Values estimated by a neural network for real and hypothetical materials (not simulated directly)

ML-r2SCAN+U predicts that Y3In3Cr2O12 (Ia-3d, cubic) has an energy advantage of parallel spin alignment over the best alternative arrangement of -1 meV per magnetic atom.
ML-r2SCAN meta-GGA predicts that V4Zn4Ga3Ni21 (Cm, monoclinic) has an interband ε2 at 2 eV of 32.0.